Learned estimates of DFT results for known or invented materials (not simulated directly):

We ran ML-HSE on Sr₄Te₃S (Pc, #7) and found that its estimated bandgap energy is 2.6 eV.